C10H7CuN7O [P-1], at 300 K by ML-r²SCAN -> isotopically pure κph 1.68 W/(m K)
Ce1 Li1 O2 [P63/mmc], temperature: 300 by ML-r²SCAN -> κL (avg., isotopically pure, 300 K, r2SCAN-BTE) 5.1 W/(m K)
MgSiAs2 [I-42d] by ML-r²SCAN -> κL (avg., isotopically pure, 300 K, r2SCAN-BTE) 20.8 W/(m K)
I4 Li1 O12 Sc1 [P-1], evaluated at temperature T = 300 K by ML-r²SCAN -> isotopically pure κph 1.51 W/(m K)
Mg15 N8 Te8 Zn5 [Pmm2], evaluated at temperature T = 300 K by ML-r²SCAN -> isotopically pure κph 4.4 W/(m K)
Br6 Cs2 W1 [I4/mmm], temperature: 300 by ML-r²SCAN+rVV10 -> κL (avg., isotopically pure, 300 K, r2SCAN-BTE) 0.48 W/(m K)
Be3 Ga4 O11 Th1 [Fd-3m], evaluated at temperature T = 300 K by ML-r²SCAN -> isotopically pure κph 6.3 W/(m K)
H2 Sn1 Te1 [R3m], evaluated at temperature T = 300 K by ML-r²SCAN -> isotopically pure κph 4.4 W/(m K)